Calculated results with some random noise added

With approximate hybrid DFT (HSE06), we obtain for the Al–Mg complex (Al_Hf–Mg_Hf) in HfZrO₄ (Pc) (ordered alloy) (remark: the host may rearrange around Al_Hf–Mg_Hf(0); the host may rearrange around Mg_Hf(0)) a binding energy of the complex for (Al_Hf–Mg_Hf)⁰ formed from Al_Hf⁰ + Mg_Hf⁰ (> 0 is attractive) of 1.82 eV.
Calculations on a C antisite on the Si site neighboring a vanadium-on-Si substitution in 4H-SiC (P6₃mc) with approximate hybrid DFT (HSE06) yield a binding energy of the complex for E_F at midgap (> 0 is attractive) of -0.07 eV.
With approximate hybrid DFT (HSE06), we obtain for the F–Nb complex (F_O–Nb_Hf) in baddeleyite-type HfO₂ a binding energy of the complex for (F_O–Nb_Hf)⁰ formed from F_O⁺¹ + Nb_Hf⁻¹ (> 0 is attractive) of 0.73 eV.
With approximate DFT (r2SCAN), we obtain for Hf migration by the interstitial mechanism in ZnSe (F-43m) (zinc-blende, charge +2) a migration barrier for 3D percolation of 0.3 eV.
Calculations on C on Al's site next to a vacancy of Al in α-Al2O3 (R-3c) with approximate hybrid DFT (HSE06) (remark: v_Al can rearrange into a lower defect) yield a binding energy of the complex for neutral pair from neutral constituents (> 0 is attractive) of 4.94 eV.
With approximate DFT (r2SCAN), we obtain for Cl interstitial migration in Sc₂O₃ (Ia-3) (bixbyite, singly positive) a migration barrier for 3D percolation of 1.75 eV.
Calculations on the Zn–Na complex (Zn_Si–Naᵢ) in diamond cubic Si with approximate hybrid DFT (HSE06) yield a binding energy of the complex for E_F at midgap (> 0 is attractive) of 1.11 eV.
With approximate hybrid DFT (HSE06), we obtain for the La–Ti complex (La_Hf–Ti_Hf) in hafnon (HfSiO₄) a binding energy of the complex for (La_Hf–Ti_Hf)⁺¹ formed from La_Hf⁺¹ + Ti_Hf⁰ (> 0 is attractive) of 0.49 eV.
Calculations on Zn interstitial migration in SiO₂ (P3₂21) (α-quartz, doubly positive) with approximate DFT (r2SCAN) yield a migration barrier E_m in the [0 0 1] direction of 0.09 eV.
With approximate hybrid DFT (HSE06), we obtain for the Y–H complex (Y_Al–Hᵢ) in wurtzite AlN a charge-state transition level (+1/-1) referenced to the VBM of 3.66 eV.
With approximate DFT (r2SCAN), we obtain for Ta interstitial migration in YF₃ (Pnma) (orthorhombic, doubly positive, unpaired electrons: 1) a migration barrier E_m in the [0 1 0] direction of 1.24 eV.
With approximate hybrid DFT (HSE06), we obtain for Sc on Mg's site next to interstitial H in MgO (Fm-3m) a charge-state transition level (+2/0) referenced to the VBM of 4.01 eV.
With approximate DFT (r2SCAN), we obtain for Mg interstitial migration in MoS₂ (P6₃/mmc) (bulk 2H, doubly positive) an E_m in the (0 0 1) plane of 1.09 eV.
Calculations on the Al–Mg complex (Al_C–Mg_C) in C (Fd-3m) with approximate hybrid DFT (HSE06) yield a charge-state transition level (0/-1) referenced to the VBM of 1.41 eV.
Calculations on the Sn–Sn complex (Sn_Zn–Sn_Zn) in zincite (ZnO) with approximate hybrid DFT (HSE06) (remark: Sn_Zn–Sn_Zn(+4) may not be converged) yield a charge-state transition level (+4/+2) referenced to the VBM of 1.72 eV.
With approximate hybrid DFT (HSE06), we obtain for F on O's site in Si2N2O (Cmc21) a charge-state transition level (+1/-1) under the CBM of 2.73 eV.
With approximate hybrid DFT (HSE06), we obtain for B on Si's site next to C on N's site in β-Si3N4 (P63/m) a binding energy of the complex for (B_Si–C_N)⁰ formed from B_Si⁻¹ + C_N⁺¹ (> 0 is attractive) of 0.86 eV.
With approximate hybrid DFT (HSE06), we obtain for the Al–S complex (Al_Ge–S_Ge) in alpha-Ge a binding energy of the complex for (Al_Ge–S_Ge)⁻¹ formed from Al_Ge⁻¹ + S_Ge⁰ (> 0 is attractive) of 0.84 eV.
Calculations on O on N's site next to Si on B's site in h-BN (P63/mmc) with approximate hybrid DFT (HSE06) yield a binding energy of the complex for neutral pair from neutral constituents (> 0 is attractive) of 3.02 eV.
Calculations on Li interstitial migration in InP (F-43m) (zinc-blende, singly positive) with approximate DFT (r2SCAN) yield a migration barrier for 3D percolation of 0.95 eV.
Calculations on Cl on O's site next to interstitial H in monoclinic ZrO2 (P21/c) with approximate hybrid DFT (HSE06) (remark: the host may rearrange around Cl_O(+3)) yield a binding energy of the complex for (Cl_O–Hᵢ)⁺⁴ formed from Cl_O⁺³ + Hᵢ⁺¹ (> 0 is attractive) of 0.13 eV.
Calculations on Cl on S's site next to Na on Zn's site in zinc-blende ZnS (F-43m) with approximate hybrid DFT (HSE06) yield a binding energy of the complex for E_F at the CBM (> 0 is attractive) of 0.57 eV.
Calculations on C on Ga's site next to Si on Ga's site in wurtzite GaN (P63mc) with approximate hybrid DFT (HSE06) yield a binding energy of the complex for (C_Ga–Si_Ga)⁺² formed from C_Ga⁺¹ + Si_Ga⁺¹ (> 0 is attractive) of -0.41 eV.
With approximate hybrid DFT (HSE06), we obtain for the Mg–N complex (Mg_Zn–N_O) in InGaZnO₄ (P2/m) (ordered alloy) a charge-state transition level (0/-1) under the CBM of 1.25 eV.
Calculations on a lanthanum–oxygen divacancy (Va_La–Va_O) in rhombohedral LaAlO₃ with approximate hybrid DFT (HSE06) yield a binding energy of the complex for E_F at the CBM (> 0 is attractive) of -0.15 eV.